Machine-learning estimates, not calculations

Cr in interstitial configuration [+3] in SiC (4H) was studied in estimated r2SCAN, where its migration energy equals 3.08 eV.